# Estimates from a network trained on simulations for real and hypothetical materials (not simulated directly)

Within ML-HSE06, AgCdZnAlTe4 in I-4 is found to have an electronic dielectric constant of 7.35. A La substitutional on Ba (LaBa) in Ba3P6O6N8 in P-3 was studied in ML-HSE06 (remark: further charges may be stable), where its (-/0) defect level above the top of the valence band equals 4.87 eV. Ni(111) on LaPO4(001) (monazite structure) was studied in ML-r²SCAN+rVV10 (remark: this method failed a lab check), where its interfacial cleavage energy equals 0.93 J/m². Within ML-r2SCAN, SrB2O4 in Cmmm (remark: without LO-TO splitting) is found to have an ω_max(Γ) of 1364 cm⁻¹.